| compound | functional | remark | n-type SBH [eV] |
|---|---|---|---|
| Ti2N contact to AlN(0001) | ML-r2SCAN with HSE06 band edges | this method failed a lab check | 2.63 |
| ScIr on Si(001), with segregated Ca | ML-r2SCAN with HSE06 band edges | this method failed a lab check | 0.22 |
| ScSe contact to CdZnTe2(001) | ML-r2SCAN with HSE06 band edges | this method failed a lab check | 0.61 |
| PdGa5 contact to 3C-SiC(110) | ML-r2SCAN with HSE06 band edges | this method failed a lab check | 0.76 |
| YZn12 contact to GaAs(001) | ML-r2SCAN with HSE06 band edges | this method failed a lab check | 0.46 |
| Nb contact to β-Ga2O3(100) | ML-r2SCAN with HSE06 band edges | this method failed a lab check | 0.23 |
| YIn contact to SiGe(001) | ML-r2SCAN with HSE06 band edges | this method failed a lab check | 0.33 |
| CoZn13 contact to O-terminated diamond(110) | ML-r2SCAN with HSE06 band edges | this method failed a lab check | 3.74 |
| NbGe2 on SiGe(110) | ML-r2SCAN with HSE06 band edges | this method failed a lab check | 0.68 |
| Yb on α-Ga2O3(0001) | ML-r2SCAN with HSE06 band edges | this method failed a lab check | -0.08 |
| Ag3Sn on Si(111), with segregated Ga | ML-r2SCAN with HSE06 band edges | this method failed a lab check | 0.72 |
| NbPtSi contact to BP(001) | ML-r2SCAN with HSE06 band edges | this method failed a lab check | 1.26 |
| NbRh contact to BP(110) | ML-r2SCAN with HSE06 band edges | this method failed a lab check | 1.33 |
| Nb3Pt contact to Si(001) | ML-r2SCAN with HSE06 band edges | this method failed a lab check | 0.41 |
| Mo2S3 contact to CdTe(001) | ML-r2SCAN with HSE06 band edges | this method failed a lab check | 0.56 |
| LaZn5 on c-BN(001) | ML-r2SCAN with HSE06 band edges | this method failed a lab check | 3.31 |